Rough figures, taken from calculations and perturbed at random

| Compound | Case | Functional | Remark | Result |
|---|---|---|---|---|
| wurtzite GaN | F interstitial beside Zn in place of one Ga atom | approximate HSE06 | Zn_Ga–F_i(+1) can rearrange into a lower defect; Zn_Ga–F_i can rearrange into a lower defect; F_i can rearrange into a lower defect | binding energy with the Fermi level at the valence band's top 0.99 eV |
| monoclinic HfO2 | N on O's site next to Sn on Hf's site | approximate HSE06 | some electrons of N_O–Sn_Hf(-3) may be the host's own | transition level above valence band (-1/-3) 4.95 eV |
| SiC | +1 state of N_Si + V_Si complex, 4H | approximate r2SCAN | In r2SCAN a form with the empty site further from the guest, or the host further rearranged, lies up to 0.9 eV below the lowest compact form; In r2SCAN the search met a form with two or more host atoms on other elements' sites, 7.3 eV under the path's top; The program warned of excitonic_instability at the lowest form or on the highest hop, so an electronic state may not be the lowest; At the highest saddle the closed shell isn't the lowest electronic state | diffusion barrier (within the (0 0 1) plane) 6.28 eV |
| silicon | substitutional Bi on the Si site in the first coordination shell of P at a site normally held by Si | approximate HSE06 | - | complex binding energy with E_F at the valence band's top -0.59 eV |